A fitted model's guesses for known or invented materials

With an ML model of a dielectric-dependent hybrid with spin–orbit coupling, we obtain for a KNbO3/AgNbO3 heterostructure, coherently strained to (001)-oriented PbZr0.25Ti0.75O3 (remark: this method failed a lab check) a conduction band offset (AgNbO3 relative to KNbO3) of 0.04 eV.